Formula	Theory	Remark	Result
cubic sodium selenide (111)/hexagonal aluminum nitride (0001)A stack	ML-r²SCAN+rVV10	this method failed a lab check	ideal work of separation (W_sep) 1.30 J m-2
a-Se0.37Ge0.34Al0.19S0.1	an ML model of a learned potential	-	ρ 4.05 g/cm3